Estimated by a model fitted to DFT

crystal; space group; system; functional; result
alpha-quartz silica; -; (Nb(Si) + V(O)) complex; ML-estimated HSE06; pairing energy (neutral pair from neutral constituents, energy cost of separating the pair) 1.08 eV
monoclinic hafnia; P2_1/c, No. 14; (B(Hf) + Ca(Hf)) complex; ML-estimated HSE06; pairing energy ((B(Hf)-Ca(Hf))³⁻ formed from B(Hf)⁻ + Ca(Hf)²⁻, energy cost of separating the pair) 0.22 eV
bixbyite indium(III) oxide; -; (Be(In) + N(O)) complex; ML-predicted HSE06; pairing energy (Fermi level at the conduction band minimum, energy cost of separating the pair) -0.41 eV
tungstenite (tungsten disulfide); P6_3/mmc, No. 194; (N(S) + Sn(W)) complex; ML-estimated HSE06; pairing energy ((N(S)-Sn(W))³⁻ formed from N(S)⁻ + Sn(W)²⁻, energy cost of separating the pair) -0.96 eV
cubic cadmium telluride; -; (Cu(Cd) + Zr(Cd)) complex; ML-HSE06; pairing energy (Fermi level at the conduction band minimum, energy cost of separating the pair) 0.44 eV
zircon (ZrSiO4); -; (Sb(Zr) + V(Si)) complex; ML-estimated HSE06; pairing energy ((Sb(Zr)-V(Si))⁺ formed from Sb(Zr)⁺ + V(Si)⁰, energy cost of separating the pair) 0.5 eV
CaF2; Fm-3m; C on F's site next to Zn on Ca's site; estimated HSE06; pairing energy ((C(F)-Zn(Ca))⁵⁺ formed from C(F)⁵⁺ + Zn(Ca)⁰, energy cost of separating the pair) 1.51 eV
germanium-I; -; (Be(Ge) + In(Ge)) complex; ML-estimated HSE06; pairing energy (Fermi level in the middle of the gap, energy cost of separating the pair) -0.59 eV
monoclinic HfZrO4 (HZO); Pc, No. 7; (Lu(Hf) + V(Zr)) complex, alloy in an ordered configuration; ML-estimated HSE06; pairing energy (Fermi level in the middle of the gap, energy cost of separating the pair) -0.44 eV
CuAu-I ordered InGaAs2; P-4m2; Ba on In's site next to interstitial C, an ordered alloy; ML-HSE06; pairing energy (Fermi level at the valence band maximum, energy cost of separating the pair) 0.94 eV
α-aluminum oxide; R-3c, No. 167; (S(O) + V(O)) complex; estimated HSE06; pairing energy (Fermi level in the middle of the gap, energy cost of separating the pair) 0.63 eV
cubic diamond (carbon); -; (S(C) + Mn(i)) complex; surrogate HSE06; pairing energy (neutral pair from neutral constituents, energy cost of separating the pair) 3.07 eV
monoclinic zirconium dioxide; P2_1/c, No. 14; (Al(Zr) + I(O)) complex; surrogate HSE06; pairing energy (Fermi level in the middle of the gap, energy cost of separating the pair) 1.77 eV
cubic BAs; F-43m; In on B's site next to interstitial C; ML-predicted HSE06; pairing energy ((In(B)-C(i))⁰ formed from In(B)⁰ + C(i)⁰, energy cost of separating the pair) 0.23 eV
4H-SiC; P63mc; C on Si's site next to Mo on C's site; ML-HSE06; pairing energy (Fermi level at the conduction band minimum, energy cost of separating the pair) 2.38 eV
hafnon (hafnium silicate); -; (Mg(Hf) + Ta(Hf)) complex; surrogate HSE06; pairing energy ((Mg(Hf)-Ta(Hf))⁰ formed from Mg(Hf)⁻ + Ta(Hf)⁺, energy cost of separating the pair) 0.45 eV